compound & functional & interface energy [J/m²] \\
\hline
CrSi on c-BN(110) & ML-r2SCAN & 4.04 \\
NiZn on AlN(10-10) & ML-r2SCAN & 2.14 \\
V3Si on O-terminated diamond(001) & ML-r2SCAN & -3.48 \\
VB2 on GaN(0001) & ML-r2SCAN & 1.79 \\
Pd3Pb on BAs(001) & ML-r2SCAN & 0.41 \\
LaTe on β-Ga2O3(100) & ML-r2SCAN & -2.46 \\
HfSi2 on GaN(10-10) & ML-r2SCAN & 0.62 \\
Au3Cu on AlN(10-10) & ML-r2SCAN & 1.92 \\
Zr3Au on AlAs(110) & ML-r2SCAN & 0.16 \\
Zr5Pb3 on AlN(0001) & ML-r2SCAN & 1.90 \\
Y3Ge5 on AlGaN2(000-1) & ML-r2SCAN & 0.84 \\
MgIn on Si(001), with La segregation & ML-r2SCAN & 0.38 \\
ScAg on InAlP2(001) & ML-r2SCAN & -1.07 \\
Pd on O-terminated diamond(001) & ML-r2SCAN & 0.22 \\
ZrIr3 on Si(110) & ML-r2SCAN & -0.34 \\
PdSn on InGaAs2(110) & ML-r2SCAN & 0.74 \\
YRh on ZnS(001) & ML-r2SCAN & -0.89 \\
Mo on AlGaN2(000-1) & ML-r2SCAN & 1.45 \\
Lu3Si5 on AlP(001) & ML-r2SCAN & 0.30 \\
Yb3Si5 on GaP(001) & ML-r2SCAN & 0.03 \\
MgPd on β-Ga2O3(001) & ML-r2SCAN & -1.02 \\
YSb on CdSe(000-1) & ML-r2SCAN & -0.94 \\
Ni3Si on CdZnTe2(001) & ML-r2SCAN & 1.36 \\
Zr2Rh on ZnO(10-10) & ML-r2SCAN & -4.07 \\